Rough figures, taken from calculations and perturbed at random

According to approximate HSE06 hybrid DFT, the manganese-vacancy pair (MnGa–VN) in wurtzite gallium nitride has a binding energy (positive if they attract) (Mn_Ga(+2) + v_N(+1) → Mn_Ga–v_N(+3)) of 0.58 eV.

According to approximate HSE06 hybrid DFT, the boron-phosphorus pair (BC–PSi) in 4H-silicon carbide has a binding energy (positive if they attract) (Fermi level at mid-gap) of 1.42 eV.